ML-r²SCAN predicts that ScY15O24 [C2] (at 300 K) has an isotopically pure lattice thermal conductivity of 10.8 W/m·K. ML-r²SCAN gives Sr3Ca3TeS5 [P21/m] (at 300 K) an isotopically pure lattice thermal conductivity of 4.3 W/m·K. ML-r²SCAN gives CaV3Hg2PtO12 [P-1, no. 2] (at 300 K) an isotopically pure lattice thermal conductivity of 1.52 W/m·K. ML-r2SCAN+rVV10 gives Ca15PoS14 [P6_3/mmc, no. 194] an isotope-pure κ_ph at room temperature, averaged over directions (BTE, r2SCAN) of 4.8 W/m·K. ML-r2SCAN+rVV10 gives Li2Ba2AsP [P-6m2, no. 187] (at 300 K) an isotopically pure lattice thermal conductivity of 2.71 W/m·K. ML-r2SCAN+rVV10 gives CuTeSCl [P21/c] (at 300 K) an isotopically pure lattice thermal conductivity of 1.51 W/m·K. ML-r²SCAN predicts that HfSn3O8 (hafnium tin oxide) [P2/m, no. 10] (temperature: 300) has an isotope-pure κ_ph at room temperature, averaged over directions (BTE, r2SCAN) of 30.9 W/m·K. ML-r²SCAN predicts that NaYSiO4 [P2_1/c, no. 14] (at 300 K) has an isotopically pure lattice thermal conductivity of 4.0 W/m·K. ML-r2SCAN+U predicts that Lu3Co16Cu9BiPd3O48 [P1, no. 1] (at 300 K) has an isotopically pure lattice thermal conductivity of 11.1 W/m·K. ML-r²SCAN predicts that MgPdS2O8 [C2, no. 5] (at 300 K) has an isotopically pure lattice thermal conductivity of 2.85 W/m·K. ML-r2SCAN+rVV10 predicts that antifluorite Be2C (temperature: 300) has an isotope-pure κ_ph at room temperature, averaged over directions (BTE, r2SCAN) of 125 W/m·K. ML-r²SCAN predicts that Y6GaC3OF7 [P-3m1] (at 300 K) has an isotopically pure lattice thermal conductivity of 4.6 W/m·K. ML-r2SCAN+rVV10 predicts that NdHo3Ag4O8 [P-3] has an isotope-pure κ_ph at room temperature, averaged over directions (BTE, r2SCAN) of 3.8 W/m·K. ML-r²SCAN predicts that AlVO4 (aluminum vanadium oxide) [C2/m, no. 12] (at 300 K) has an isotopically pure lattice thermal conductivity of 13.3 W/m·K. ML-r²SCAN gives KTaS5 (potassium tantalum sulfide) [P2_1/c, no. 14] an isotope-pure κ_ph at room temperature, averaged over directions (BTE, r2SCAN) of 0.75 W/m·K. ML-r2SCAN+rVV10 gives intermetallic CsK3Mg2Sn2 [Pm, no. 6] (temperature: 300) an isotope-pure κ_ph at room temperature, averaged over directions (BTE, r2SCAN) of 0.64 W/m·K. ML-r²SCAN gives Na8NpPa7N16 (sodium neptunium protactinium nitride) [R-3m, no. 166] an isotope-pure κ_ph at room temperature, averaged over directions (BTE, r2SCAN) of 4.6 W/m·K. ML-r2SCAN+rVV10 gives ScGaAs2 [P-4m2] an isotope-pure κ_ph at room temperature, averaged over directions (BTE, r2SCAN) of 10.2 W/m·K. ML-r2SCAN+U predicts that Ta7VGe4O16 [P21] (at 300 K) has an isotopically pure lattice thermal conductivity of 6.8 W/m·K. ML-r²SCAN gives AsLaO3 [C2/c, no. 15] an isotope-pure κ_ph at room temperature, averaged over directions (BTE, r2SCAN) of 2.78 W/m·K. ML-r²SCAN predicts that Bi6O8S [C2/m] has an isotope-pure κ_ph at room temperature, averaged over directions (BTE, r2SCAN) of 1.10 W/m·K. ML-r2SCAN+rVV10 gives Ga2O2Se [Cc] (temperature: 300) an isotope-pure κ_ph at room temperature, averaged over directions (BTE, r2SCAN) of 6.4 W/m·K. ML-r²SCAN gives SrBe15O16 (strontium beryllium oxide) [R3m, no. 160] (temperature: 300) an isotope-pure κ_ph at room temperature, averaged over directions (BTE, r2SCAN) of 19.5 W/m·K. ML-r²SCAN gives K3(SeO4)F [I4/mcm] (at 300 K) an isotopically pure lattice thermal conductivity of 0.93 W/m·K.